Ge₂VGa (Fm-3m, no. 225) by ML-DFT-PBEsol -> shear modulus 29 GPa
La6SnP4 (Cmcm) by ML-r2SCAN+rVV10 -> shear modulus 33 GPa
Ni₃Ta₂PbB₈Bi (P3m1, no. 156) by ML-DFT (r2SCAN) -> shear modulus 52 GPa
Na₂Ti₂Ge₂O₇ (P-3, no. 147) by ML-DFT (r2SCAN) -> shear modulus 27 GPa